The numbers that follow are not calculations or measurements: all are machine-learned estimates of what the specified method would give. Some random noise has been added.

The predicted pair binding energy (positive if bound) for neutral defects for interstitial F next to interstitial Hf in zinc-blende ZnS (F-43m), using ML-HSE06, is about 4.0 eV.
The ML-HSE06 pair binding energy (positive if bound) for neutral pair from neutral constituents for Br at the O position neighboring Sb at the O position in wurtzite ZnO (P6$_3$mc) is 0.82 eV.
Density functional theory with ML-r²SCAN puts the segregation energy per dopant atom for the B_Si substitutional defect at the Pt (fcc)/SiGe(001) interface (remark: an idealized interface) at 0.05 eV.
Here the segregation energy per atom (most stable interface position minus a position inside the semiconductor) for Ir$_{2}$Si (Co2Si type) on Si(110) with the Ti interstitial at the interface (remark: an idealized interface) is given by ML-r²SCAN as -2.6 eV.
We report the ML-HSE06 binding energy (isolated defects minus complex) for neutral pair from neutral constituents for the Mg-Pt pair (MgGe–PtGe) in zinc-blende SiGe (ordered alloy phase) as about 0.4 eV.
System: Au(001) in contact with Si-terminated CoSi(111) across an interface containing 0.31 ML of B (remark: not checked against measurements); functional: ML-r²SCAN; film-substrate work of separation (including relaxation, with the impurity remaining on the surface where it is more stable): 2.4 J/m².
With exchange and correlation described by ML-HSE06, the interstitial trapping energy (energy before capture minus energy after, neutral charge states throughout) for a vacancy whose nearest neighbours include four Ga in diamond cubic Si after capturing interstitial Cl is 5.7 eV.
The ML-r²SCAN interfacial work of separation for the Au(111)/Sr-terminated SrHfO$_{3}$(101) stack with 3.8 atoms/nm² of B between the layers (remark: not checked against measurements) is 1.4 J/m².
Using ML-HSE06, we find that the pair binding energy (neutral pair from neutral constituents, > 0 is attractive) for a Pd interstitial defect neighboring a native W interstitial in 2H-tungsten diselenide is 0.4 eV.
Note that the ML-r²SCAN interface segregation energy for substitutional N at the buried interface of Cu-covered Si(110) (remark: an idealized interface) is about -1.6 eV.
In the ML-r²SCAN description of Ru(0001) on SnO$_{2}$(110) with 6.2e14 atoms/cm² of S where the two meet (remark: not checked against measurements), the work of adhesion (energy per area to part the interface into relaxed surfaces, leaving the impurity where the energy is lower) is 0.2 J/m².
What does ML-HSE06 give for the binding energy of the complex (neutral defects, positive if bound) of a Sc–In defect pair ($\mathrm{Sc_{i}}$–$\mathrm{In_{B}}$) in c-boron nitride? 0.25 eV.
With the ML-r²SCAN functional, the relaxed separation energy per unit area for polar orthorhombic hafnia-structured ZrO$_{2}$(100) covered first with Ti at an areal density of 6.5 nm^-2 and then with Ni(111) (remark: not checked against measurements) works out to 2.5 J/m².
Question: For an interface holding Si at an areal density of 8.1 nm^-2 between Fe(110) and PdCoO$_{2}$(01$\bar{1}$2) (remark: this method has passed no lab check, and failed one on pairs that react), what is the work of separation (relaxed separated slabs minus the joined interface, per unit area, with the impurity on its preferred side) in ML-r²SCAN+rVV10? Answer: 2.58 J/m².
If you need the binding energy Eb for neutral pair from neutral constituents (positive if bound) for a W–N defect pair (W_i–N_i) in zinc blende SiGe (F-43m, #216, ordered alloy structure), ML-HSE06 gives 1.4 eV.
The ML-HSE06 functional places the incremental interstitial binding energy for the Ni_i defect attached to a monovacancy with one Al substituted in its first shell in diamond-cubic germanium (Fd3̄m) (remark: all defects neutral) at 2.81 eV.
Using ML-r²SCAN+rVV10, we find that the relaxed work of separation for ZrC(001) covered first with F at a dose of 1.4e15 cm^-2 and then with Al$_{3}$Sc(111) (remark: this method has passed no lab check, and failed one on pairs that react) is about 1.4 J/m².
With the ML-r²SCAN functional, the dopant segregation energy for the Fe_i defect at the interface of a-Ti$_{0.8}$B$_{0.2}$O$_{1.63}$N$_{0.18}$ on SiGe(001) (remark: an idealized interface; a learned potential made the glass) works out to 0.0 eV.
